Surrogate-model predictions

| crystal | theory | remark | result |
|---|---|---|---|
| AgGaSe2 (101) (I-42d)/KGa3 (112) (I-4m2) interface | ML-estimated r²SCAN+rVV10 | - | work of separation (WoS) 0.8 J m⁻² |
| V3B2 (100) (P4/mbm)/CuSbS2 (001) (Pnma) interface | ML-estimated r²SCAN+rVV10 | this method failed a lab check: work of separation | work of separation (WoS) 3.3 J m⁻² |
| Li3As (0001) (P63/mmc)/CsS (010) (Immm) interface | ML-estimated r²SCAN+rVV10 | - | work of separation (WoS) 0.3 J m⁻² |
| MgAg (100) (Pm-3m)/Zr9S2 (001) (I41/amd) interface | ML-estimated r²SCAN+rVV10 | - | work of separation (WoS) 2.7 J m⁻² |
| AlTi4N3 (0001) (P63/mmc)/FeNi3 (110) (Pm-3m) interface | ML-estimated r²SCAN+rVV10 | - | work of separation (WoS) 5.2 J m⁻² |
| Si3N4 (11-20) (P63/m)/TiNiSn (110) (F-43m) interface | ML-estimated r²SCAN+rVV10 | - | work of separation (WoS) 2.5 J m⁻² |
| NiS (11-20) (R3m)/Cs2GeF6 (111) (Fm-3m) interface | ML-estimated r²SCAN+rVV10 | this method failed a lab check: work of separation | work of separation (WoS) 0.2 J m⁻² |
| Pm-3m ZrRu(110) on F-43m CdS(100) | ML-estimated r²SCAN+rVV10 | this method failed a lab check: work of separation | work of separation (WoS) 2.5 J m⁻² |
| LaRh (010) (Cmcm)/As2Te3 (100) (C2/m) interface | ML-estimated r²SCAN+rVV10 | this method failed a lab check: work of separation | work of separation (WoS) 1.4 J m⁻² |
| P63/mmc AuSn(10-10) on Pbcn CaB2O4(001) | ML-estimated r²SCAN+rVV10 | this method failed a lab check: work of separation | work of separation (WoS) 0.4 J m⁻² |
| TaO2 (100) (P42/mnm)/Mo3Ga (110) (Pm-3n) interface | ML-estimated r²SCAN+rVV10 | - | work of separation (WoS) 2.4 J m⁻² |
| ThSe (100) (Fm-3m)/CuAl2 (110) (I4/mcm) interface | ML-estimated r²SCAN+rVV10 | - | work of separation (WoS) 1.8 J m⁻² |
| interface between Zn (0001) and B-terminated TiB2 (0001) | ML-estimated r²SCAN+rVV10 | this method has passed no lab check, and failed one on pairs that react | interfacial cleavage energy 2.5 J m⁻² |
| Ba3SnO (110) (Pm-3m)/Y2C (0001) (R-3m) interface | ML-estimated r²SCAN+rVV10 | - | work of separation (WoS) 0.6 J m⁻² |
| Fd-3m LaPt2(110) on Pbam Bi2Al4O9(100) | ML-estimated r²SCAN+rVV10 | this method failed a lab check: work of separation | work of separation (WoS) 1.7 J m⁻² |
| Yb (111) (Fm-3m)/PtSi (011) (Pnma) interface | ML-estimated r²SCAN+rVV10 | - | work of separation (WoS) 2.9 J m⁻² |